Crystal; Space group; Functional; Hole polaron mass [m_e]
BiSnRhO4; #4; ML-r²SCAN+rVV10 and r²SCAN; 2.6